Properties predicted by machine learning for possibly hypothetical materials:

ML-r2SCAN meta-GGA run on tetragonal MgRb₃H₅(100) surface in I4/mcm, tetragonal, from the bulk band edges finished: ionization potential = 3.4 eV
ML-r²SCAN+rVV10 run on HfGe6Se8 in R-3 finished: bulk modulus = 24 GPa
ML-r2SCAN meta-GGA run on hexagonal Si₂O₃F₂ in P6mm, hexagonal finished: hole mass = 4 m_e
ML-r²SCAN+rVV10 run on amorphous 52.1ZrO₂·21.2La₂O₃·26.7TiO₂ (remark: a learned potential made the glass) finished: Young's modulus = 108 GPa
ML-r2SCAN meta-GGA run on Ti₃Al/a-ZrO₂, with 4.5 interfacial O atoms per nm² (remark: a learned potential made the glass) finished: unrelaxed work of separation = 3.9 J/m²
ML-r²SCAN with HSE06 band edges run on Nb3Ga2 on ZnO(0001) (remark: this method failed a lab check) finished: electron barrier = -0.6 eV
ML-r²SCAN+rVV10 run on Hf(0001) on VN(001) (rock salt structure) (remark: this method failed a lab check) finished: work of separation = 3.3 J/m²
ML-HSE06 hybrid DFT run on ZnFe2(PO4)2(OH)2 in P21/c finished: electronic permittivity = 3.4